| formula | space group | method | optical reflectivity at photon energies below Eg |
|---|---|---|---|
| Ag2PdF8 | P21/c | ML-HSE | 0.095 |